Surrogate-model predictions

1. hafnon (HfSiO4), Lu atom occupying a Hf site paired with Y in place of one Si atom: ML-predicted HSE06 binding energy for Lu_Hf(-1) + Y_Si(-1) → Lu_Hf–Y_Si(-2) -0.34 eV
2. zinc-blende GaP, one Sc atom in place of a host Ga atom paired with O on the P sublattice at nearest-neighbour distance: ML-estimated HSE06 binding energy (positive if they attract) (O_P(0) + Sc_Ga(0) → O_P–Sc_Ga(0)) 0.8 eV
3. rutile GeO2 (P42/mnm), first-neighbour pair formed by the P_Ge substitutional defect and a single Ga atom replacing Ge: surrogate HSE06 binding energy of the pair in charge state 0 0.55 eV
4. cubic GaAs, interstitial copper beside a chlorine atom occupying an arsenic site: ML-HSE06 pair binding energy (Cl_As(+2) + Cu_i(+1) → Cl_As–Cu_i(+3)) -0.44 eV
5. tetragonal SnO, complex of a carbon atom occupying a tin site and fluorine on the oxygen site: surrogate HSE06 association energy for C_Sn(+2) + F_O(+1) → C_Sn–F_O(+3) 0.39 eV
6. 4H-SiC (P63mc), one Cu atom in place of a host Si atom next to a single F atom replacing Si: estimated HSE06 binding energy (attraction positive) for Cu_Si(-2) + F_Si(-1) → Cu_Si–F_Si(-3) 0.89 eV
7. cassiterite (SnO2), B at a site normally held by Sn as a nearest neighbour of C on the O sublattice: surrogate HSE06 neutral binding energy 4.49 eV
8. wurtzite AlN (P63mc), Sn on the Al sublattice directly beside Zr occupying one Al site: ML-predicted HSE06 defect-pair binding energy for Sn_Al(-1) + Zr_Al(-1) → Sn_Al–Zr_Al(-2) 1.03 eV